Estimates from a network trained on simulations for real and hypothetical materials.

α-Ta, dilute limit of Pd doping
functional: ML-r²SCAN
solution energy referenced to the solute's elemental chemical potential: -0.7 eV

Sr (P63/mmc), dilute Mg solute
functional: ML-r²SCAN
solution energy referenced to the solute's elemental chemical potential: 0.3 eV

Cu, dilute limit of Si doping
functional: ML-r²SCAN
solution energy referenced to the solute's elemental chemical potential: -0.2 eV

Zr (P63/mmc), dilute V solute
functional: ML-r²SCAN
solution energy referenced to the solute's elemental chemical potential: 0.6 eV

Te (Fm-3m, cubic), dilute limit of Ti doping
functional: ML-r²SCAN
solution energy referenced to the solute's elemental chemical potential: -1.8 eV

Hf (P63/mmc, hexagonal), dilute limit of Cu doping
functional: ML-r²SCAN
solution energy referenced to the solute's elemental chemical potential: 0.7 eV

Cr (Im-3m, cubic), dilute limit of Nb doping
functional: ML-r²SCAN
solution energy referenced to the solute's elemental chemical potential: 0.8 eV

Pd (R-3m, rhombohedral), dilute limit of Rh doping
functional: ML-r2SCAN+rVV10
solution energy referenced to the solute's elemental chemical potential: 0.2 eV

V (Fm-3m), dilute Cu solute
functional: ML-r²SCAN
solution energy referenced to the solute's elemental chemical potential: 0.2 eV

Nb (Im-3m), dilute Si solute
functional: ML-r²SCAN
solution energy referenced to the solute's elemental chemical potential: -1.1 eV

Rh, dilute limit of Si doping
functional: ML-r²SCAN
solution energy referenced to the solute's elemental chemical potential: -1.6 eV

body-centered cubic Mg, dilute limit of Al doping
functional: ML-r²SCAN
solution energy referenced to the solute's elemental chemical potential: 0.0 eV

As (R-3m, rhombohedral), dilute limit of Fe doping
functional: ML-r2SCAN+rVV10
solution energy referenced to the solute's elemental chemical potential: 1.2 eV

Sc (Fm-3m), dilute Rh solute
functional: ML-r²SCAN
solution energy referenced to the solute's elemental chemical potential: -1.5 eV